1. Ga2 Sm1 Y2 [P4/nmm], (112)-oriented surface: ML-r2SCAN meta-GGA r²SCAN adsorption energy of NH$_3$ -1.26 eV